The following values are all machine-learning estimates of the named functional's results, rather than calculations or measurements. Some random noise has been added.

For interstitial Nb sitting between the Ni₃Sn₄ (relaxed from COD 2106093) film and the Si(100) surface (remark: an idealized interface), surrogate r2SCAN gives the segregation energy (dopant energy at the best interface site minus that inside the semiconductor) as -2.0 eV.
For interstitial vanadium where Yb meets SiGe(110) (remark: an idealized interface), the segregation energy per dopant atom expected from surrogate r2SCAN is -1.39 eV.
We report the surrogate r2SCAN energy of segregation (dopant at the optimal interface site minus dopant in the semiconductor) for one S atom in place of a host Si atom at the interface of Si(111) with an overlayer of YTe (remark: an idealized interface) as about -2.7 eV.
For an interstitial Ni atom at the Ge(100) face beneath a layer of Mo₈P₅ (remark: an idealized interface), surrogate r2SCAN gives the segregation energy (best interface site versus semiconductor bulk, negative values favour pile-up) as -2.21 eV.
Q: What is the surrogate r2SCAN segregation energy per atom (most stable interface position minus a position inside the semiconductor) for substitutional As at the Ca₅Ge₃/Ge(100) interface (remark: an idealized interface)? A: -1.4 eV.
Method: surrogate r2SCAN; property: segregation energy (negative when the best interface site is more stable than a site inside the semiconductor); structure: In at a site normally held by Ge at the interface between a-La₀.₆Al₀.₄O₁.₅ and Ge(100) (remark: an idealized interface; a learned potential made the glass); value: -0.18 eV.
For reference, the surrogate r2SCAN segregation energy per atom (most stable interface position minus a position inside the semiconductor) for the Ni interstitial at the interface that Si(100) forms with WGe₂ (MoSi2 type) (remark: an idealized interface) is -1.25 eV.
Evaluating the bulk-to-interface transfer energy (dopant energy at the best interface site minus that in the semiconductor) for one Mo atom in an interstitial position at the buried interface of Hf₅Si₃ (Mn5Si3 type)-covered Ge(111) (remark: an idealized interface) with surrogate r2SCAN gives -2.7 eV.
The entry for a single Cu interstitial at the junction of Pt (fcc) and Ge(110) (remark: an idealized interface) records the surrogate r2SCAN segregation energy as -1.74 eV.
For the Ge_Si substitutional defect located at the Si(110)/Gd₃Si₅ (AlB2 type with ordered vacancies) boundary (remark: an idealized interface), the interface segregation energy (lowest-energy interface site minus semiconductor bulk site) at the surrogate r2SCAN level of theory is about 0.05 eV.
Entry for the Bi-on-Si substitution at the buried interface of ZrSi-covered Si(110) (remark: an idealized interface): surrogate r2SCAN segregation energy (best interface site versus semiconductor bulk, negative values favour pile-up) = about -0.6 eV.
In the surrogate r2SCAN description of an interstitial O atom at the interface that Si(100) forms with NbPtSi (remark: an idealized interface), the dopant segregation energy is about -0.5 eV.
For an interstitial Hf atom at the interface between W and Si(110) (remark: an idealized interface), the bulk-to-interface transfer energy (dopant energy at the best interface site minus that in the semiconductor) at the surrogate r2SCAN level of theory is -2.79 eV.
Based on surrogate r2SCAN, the energy of segregation (dopant at the optimal interface site minus dopant in the semiconductor) for the O interstitial at the interface that Ge(100) forms with AuZn (remark: an idealized interface) is estimated at about -1.40 eV.
In this work, the interfacial segregation energy for As substituting for Ge at the plane of contact between YSi and Ge(110) (remark: an idealized interface) at the surrogate r2SCAN level is -1.2 eV.
[surrogate r2SCAN] The best-site segregation energy for Sn at a site normally held by Si at the junction of Sc₃Si₅ (AlB2 type with ordered vacancies) and SiGe(110) (remark: an idealized interface) is about -0.6 eV.
The short answer is that the surrogate r2SCAN interface segregation energy for the In_Ge substitutional defect at the buried interface of Zr₅Si₃-covered Ge(110) (remark: an idealized interface) is -1.1 eV.
Result for interstitial Na at the boundary between Si(110) and a film of HfOs (remark: an idealized interface), surrogate r2SCAN level, bulk-to-interface segregation energy: -1.10 eV.
